Estimates, from a fitted model

# ML-estimated lattice thermal conductivity [W/(m K)]
cerium cobalt antimonide (CeCo4Sb12) 2.43
Sr5Gd6Al2 1.31
barium strontium iron antimonide (Ba0.69Sr0.23Fe4Sb12.04) 1.75
CoBiSSe 2.08
PbS0.32Se0.68 1.46
barium gallium antimonide (Ba3GaSb3) 0.81
Rb3Cl2 (C2/c) 0.85
rubidium indium phosphide (Rb3InP2) 0.83